A fitted model's guesses for possibly hypothetical materials (not first-principles results).

Ba₃Sr₃Bi₂Sb₆ [#198] was studied in ML-r2SCAN+rVV10, where its estimated band gap equals 1.0 eV.
Within an ML model of the study of a defect (r2SCAN+rVV10, against HSE06's band edges), interstitial hydrogen in Bi₂Te₃ [#12] (remark: further charges may be stable) is found to have a defect's formation energy in mid-gap, under the growth that favours it of 1.1 eV.
Within ML-r2SCAN+U on a learned potential's paths, Y migration by the interstitial mechanism in Y3MnO7 [C2221] (charge: 3, path: the easiest) is found to have a migration barrier of 1.6 eV.
The (10-11) surface of LaTiInFe5Pt2 [P63/mmc] was studied in ML-r2SCAN, where its surface energy equals 1.7 J/m².
a (011̄1)-oriented LiCu₂S₂ surface [#164] was studied in ML-r2SCAN, where its surface energy equals 0.4 J/m².
CuAlTe2 [R3m] was studied in ML-r2SCAN, where its static permittivity equals 11.
Within ML-r2SCAN, the (010) surface of CdP2O6 [C2/c] (from the bulk band edges) is found to have an ionization potential of 9.8 eV.
amorphous silicon aluminum boron barium oxide (Si₀.₃₁Al₀.₃B₀.₂₁Ba₀.₁₈O₁.₅₆₅) was studied in ML-r2SCAN+rVV10 (remark: a learned potential made the glass), where its density equals 3.1 g/cm³.
Within ML-r2SCAN, ZrO₂ with a largely disordered Be₃Hf metal gate (remark: a learned potential made the glass) is found to have a unrelaxed work of separation of 4.2 J/m².
Within ML-r2SCAN+rVV10, the (331) surface of MgHg3S4 [P-43m] is found to have a surface energy of 0.5 J/m².
Within ML-r2SCAN+rVV10, P₄S₃ [#160] is found to have an energy of formation of -0.1 eV per atom.
BaRu₃P₂ [#12] was studied in ML-r2SCAN, where its plasma frequency equals 2.7 eV.
A neutral O vacancy in BaIrO3 [P63cm] (O-rich) was studied in ML-r2SCAN+U, where its defect formation energy equals 2.6 eV.
an In₀.₇₅Ga₀.₂₅As₀.₈₁₂₅Sb₀.₁₈₇₅/GaSb heterostructure, coherently strained to (001)-oriented InAs was studied in ML-HSE06 + spin-orbit coupling (remark: this method failed a lab check), where its hole barrier from the first layer into the second equals -0.4 eV.
amorphous SiO2/HfO2 with an oxide layer of 75% Gd and 25% Ba was studied in ML-r2SCAN (remark: a learned potential made the glass; this method failed a lab check; the HfO2 is largely crystalline), where its threshold shift equals -0.75 V.
a (101)-oriented TbY₃Se₃N₂ surface [#62] (from the bulk band edges) was studied in ML-HSE06 (remark: 4f levels left out), where its ionization potential equals 5.4 eV.
V(110)/YTaO₄(1̄11) was studied in ML-r2SCAN+rVV10 (remark: this method failed a lab check), where its work of separation equals 2.2 J/m².
Within an ML model of a learned potential, amorphous Sr33Sb26Cu25Ta16 oxide is found to have a density of 5.1 g/cm³.
a (112)-oriented RbIrF₅ surface [#63] (from the bulk band edges) was studied in ML-HSE06, where its ionization potential equals 8.0 eV.
Sr₅Cd₂₄PbSe₃₀ [#5] was studied in ML-HSEsol, where its estimated band gap equals 1.5 eV.
LuPtBi [#216] was studied in ML-r2SCAN, where its estimated band gap equals 0.0 eV.
Within ML-r2SCAN, amorphous silicon zinc tin oxide (Si₀.₄₄Zn₀.₃₅Sn₀.₂₁O₁.₆₅) (remark: a learned potential made the glass) is found to have a static dielectric constant of 9.
Ca₃TlBi₂ [#123] was studied in ML-r2SCAN+rVV10, where its plasma frequency equals 5.4 eV.
amorphous tungsten aluminum germanium phosphorus oxide (W₀.₅₇Al₀.₂₉Ge₀.₀₇P₀.₀₇O₂.₄₆) was studied in ML-r2SCAN+rVV10 (remark: a learned potential made the glass), where its Young's modulus equals 44 GPa.